YPt2 on InAlP2(001) by ML-r2SCAN with HSE06 band edges (remark: this method failed a lab check) => electron barrier 0.87 eV
Ti5Sn3 on GaN(000-1) by ML-r2SCAN with HSE06 band edges (remark: this method failed a lab check) => electron barrier 0.84 eV
film of Ni<sub>2</sub>B on Si(100), with Er segregated at the interface by ML-r2SCAN with HSE06 band edges (remark: this method failed a lab check; 4f levels left out) => electron barrier 0.39 eV
film of LaSn<sub>3</sub> on AlN(0001) by ML-r2SCAN with HSE06 band edges (remark: this method failed a lab check) => electron barrier 2.33 eV
film of VNi<sub>2</sub>Ga on 6H-SiC(0001) by ML-r2SCAN with HSE06 band edges (remark: this method failed a lab check) => electron barrier 0.76 eV
film of NbCrN on CdS(000-1) by ML-r2SCAN with HSE06 band edges (remark: this method failed a lab check) => electron barrier 0.33 eV
film of YSe on Cd<sub>2</sub>SeTe(001) by ML-r2SCAN with HSE06 band edges (remark: this method failed a lab check) => electron barrier -0.09 eV
film of VPd<sub>3</sub> on 3C-SiC(110) by ML-r2SCAN with HSE06 band edges (remark: this method failed a lab check) => electron barrier 0.63 eV